Estimates, from a fitted model

Columns: ML-estimated Poisson ratio; ML-estimated coefficient of thermal conductivity [W m⁻¹ K⁻¹]; ML-estimated Debye temperature [K]; ML-estimated thermal expansion coefficient α [10⁻⁶/K]; ML-estimated mean atomic volume [Å³/atom]
Pr2Mg3Ag9P7 = 0.31, 3.5, 262, 15.8, 18.98
TaTiHf4S4 = 0.26, 11, 341, 8.4, 17.51
CrNbTi = 0.36, 22, 369, 8.1, 15.83
Ga0.37Sb1.63Te3 = 0.28, 0.69, 171, 18.3, 31.2
ZrZnNi2O2 = 0.32, 9, 415, 10.7, 11.78
Ti2Nb3Hf2N3 = 0.27, 25, 427, 6.6, 13.91
Ba3RhC3O3 (P63/m) = 0.34, 1.9, 236, 13.7, 19.73
Ti3Si0.3Ge0.7C2 = 0.20, 33, 730, 9.0, 12.18